Estimated by a model fitted to DFT

formula, functional, remark, work of separation [J/m²]
TlBr(110) with a TaSe3(001) overlayer, ML-r2SCAN+rVV10, this method failed a lab check: work of separation, 0.35
Si2CN4(100) with a CoGa(110) overlayer, ML-r2SCAN+rVV10, this method failed a lab check: work of separation, 1.19
NiO(100) with a Ga2Te5(121) overlayer, ML-r2SCAN+rVV10, -, 0.72
monoclinic BiVO4(11-1) with a Nb6C5(11-1) overlayer, ML-r2SCAN+rVV10, this method failed a lab check: work of separation, 2.27
CuGaSe2(110) with a NdCd(110) overlayer, ML-r2SCAN+rVV10, this method failed a lab check: work of separation, 1.82
InS(010) with a CaB2O4(001) overlayer, ML-r2SCAN+rVV10, -, 0.54
Ge(100) with an InI(111) overlayer, ML-r2SCAN+rVV10, -, 0.67
ZnF2(100) with a CaSO4(001) overlayer, ML-r2SCAN+rVV10, -, 0.71
rhombohedral LaAlO3(01-12) with a Bi2SiO5(100) overlayer, ML-r2SCAN+rVV10, -, 2
Li(100) with a TiAl(001) overlayer, ML-r2SCAN+rVV10, -, 2.25
BP(110) with a Ho(0001) overlayer, ML-r2SCAN+rVV10, this method failed a lab check: work of separation, 3.11
Be(0001)/BaWO4(001) interface, ML-r2SCAN+rVV10, this method failed a lab check: a work of adhesion's change between two substrates, 0.52
Cu(100) with a ScSi(001) overlayer, ML-r2SCAN+rVV10, -, 2.75
CaSe(100) with a MoP2(010) overlayer, ML-r2SCAN+rVV10, this method failed a lab check: work of separation, 0.4
Pm-3n Mo3Si(111) on P213 PdGa(100), ML-r2SCAN+rVV10, -, 3.37
HfRu(100) with a ScPt(110) overlayer, ML-r2SCAN+rVV10, -, 3.99
WTe2(001) with a Li(110) overlayer, ML-r2SCAN+rVV10, -, 1.18
Os(0001) with a Cd(10-10) overlayer, ML-r2SCAN+rVV10, -, 2.66
RbYS2(0001) with an As2Te3(100) overlayer, ML-r2SCAN+rVV10, -, 0.24
P63/mmc GaS(0001) on I-42d MgGeAs2(100), ML-r2SCAN+rVV10, -, 0.26
V6C5(0001) with a PtTe(0001) overlayer, ML-r2SCAN+rVV10, -, 1.23
HfS2(0001) with a CuAu(101) overlayer, ML-r2SCAN+rVV10, this method failed a lab check: work of separation, 0.66
Au(110) with a Ti(10-11) overlayer, ML-r2SCAN+rVV10, -, 4.29
Se(10-10) with a triclinic HfZrO4(101) [baddeleyite (-101)] overlayer, ML-r2SCAN+rVV10, -, 0.53
IrO2(101) with a Pd3S(111) overlayer, ML-r2SCAN+rVV10, -, 2.13
Im-3m V(110) on Cmcm TaB(111), ML-r2SCAN+rVV10, -, 5.33
Pm-3m TmIn3(100) on P213 RuSi(100), ML-r2SCAN+rVV10, this method failed a lab check: work of separation, 3.07
V2O5(001) with a CuAl2(110) overlayer, ML-r2SCAN+rVV10, this method failed a lab check: work of separation, 2.59
Hf(10-10) with a PaIr3(100) overlayer, ML-r2SCAN+rVV10, -, 5.69
Cmcm CaAg(001) on Pm-3m YPd3(100), ML-r2SCAN+rVV10, -, 2.86
Fe(100) with a Sn(101) overlayer, ML-r2SCAN+rVV10, -, 3.01
Cs2TeBr6(111) with a BaMg2P2(0001) overlayer, ML-r2SCAN+rVV10, -, 0.41